| compound | method | remark | n-type SBH [eV] |
|---|---|---|---|
| film of YCu₂ on InGaAs₂(110) | ML-r²SCAN with HSE06 band edges | this method failed a lab check | -0.22 |